Machine-learning estimates, not calculations

HfO2 (Pca21), migration of interstitial Pd, polar orthorhombic, charge +1 | ML-predicted HSE06 | migration barrier: 1.73 eV